Rough figures, taken from calculations and perturbed at random

compound; space group; system; method; remark; result
Al2O3; C2/m; Fe on interstitial sites in charge state +3, θ-phase, unpaired electrons: 5; approximate HSE06; -; migration barrier (along [0 1 0]) 0.4 eV
AlAs; F-43m; substitutional B on the Al sublattice diffusing with a Al vacancy [-3], zinc-blende; approximate HSE06; The lowest form's or the saddle's largest moves, in the smaller cell and then in HSE06, add up to over 0.8 Å, so HSE06's value is less sure; energy barrier for diffusion (excluding formation) (in all three dimensions) 3.31 eV
HfZrO4; -; interstitial N atoms carrying total charge -3, ordered ferroelectric; approximate r2SCAN; -; activation energy for migration (along [1 0 0]) 1.37 eV
InGaAs2; P-4m2; Si_int [+2], ordered zinc-blende; approximate r2SCAN; -; migration barrier (within the (0 0 1) plane) 0.92 eV